Estimates, from a fitted model

# ML-estimated bandgap [electron volts]; ML-estimated Young's modulus [gigapascals]; ML-estimated formation enthalpy [eV/atom]; ML-estimated coefficient of thermal conductivity [W/mK]; ML-estimated bulk modulus [GPa]
Co2In3Na3Si3S14 = 2.26, 44.5, -0.9, 1.26, 35.8
As2Mg2Sr = 1.69, 89, -1.1, 5.8, 48.6
Cd3AsS4Br = 2.54, 41.9, -0.61, 0.78, 35.5
Zn2SiSe4 = 2.96, 65, -0.76, 2.28, 48.6
Sc0.25Y0.75CuTe2 = 0.59, 62, -1.0, 1.17, 46.8
Al0.45Ga0.7As0.55P0.3 = 1.64, 107, -0.52, 6.6, 71
Li2SrSiS4 = 4.34, 61, -1.6, 2.25, 47.1
VGeTe3 = 0.29, 44.5, -0.34, 1.47, 36.5
B0.06Al1.94SiO5 = 9.04, 253, -3.4, 8.3, 169
CsTmSe0.06S1.94 = 3.64, 70, -2.1, 1.70, 47.4
GePbSe3 = 1.56, 36.9, -0.41, 0.64, 28.5
Sn2SbO2Br3 = 2.35, 29.4, -1.1, 0.91, 22.0
Rb2PtBr6 (space group Fm-3m) = 1.81, 17.9, -1.2, 0.65, 13.8
Sc2SrO4 = 5.49, 208, -3.7, 4.48, 151
YbBPtO5 = 2.64, 177, -2.3, 5.8, 168
In0.064Ga0.576Cu0.68Ge0.35S2 = 2.25, 76, -0.65, 1.79, 63
MnRbSbSe3 = 1.37, 25.0, -0.75, 0.78, 20.0
KGeP = 1.27, 55, -0.42, 3.12, 39.7
CsAg4.75Li0.25Te3 = 0.74, 27.6, -0.41, 0.199, 32.0
GePdS = 0.79, 137, -0.53, 5.7, 122
MgCa2B2O6 (space group R-3m) = 7.43, 147, -3.2, 4.52, 109
Mg6Sc3Sb3MoO21 = 3.44, 211, -2.7, 3.50, 155
GaZn2KBr2O3 = 5.17, 39.6, -1.8, 2.18, 31.4
Rb1.54Cu0.43Ti7.57O16 = 2.61, 160, -3.1, 2.10, 136